Machine-learning estimates, not calculations

{"formula": "HfO2", "sg": "Pca21", "case": "Br on O's site next to a vacancy of Hf", "xc": "ML-DFT-HSE06", "E_b (positive if bound) for (Br_{O}-V_{Hf})^{•} from Br_{O}^{•} + V_{Hf}^{×} [eV]": 3.01}
{"formula": "α-Al2O3", "sg": "R-3c", "case": "B on Al's site next to Zn on Al's site", "xc": "estimated DFT-HSE06", "E_b (positive if bound) for neutral defects [eV]": 0.65}
{"formula": "wurtzite GaN", "sg": "#186", "case": "Ta-C pair (Ta_{Ga}–C_{N})", "xc": "ML-estimated DFT-HSE06", "E_b (positive if bound) for (C_{N}-Ta_{Ga})^{×} from C_{N}′ + Ta_{Ga}^{•} [eV]": 0.79}
{"formula": "4H-SiC", "case": "vanadium-on-Si substitution complexed with a Ga-on-Si substitution", "xc": "surrogate DFT-HSE06", "E_b (positive if bound) for (Ga_{Si}-vanadium_{Si})′′ from Ga_{Si}′ + vanadium_{Si}′ [eV]": -0.48}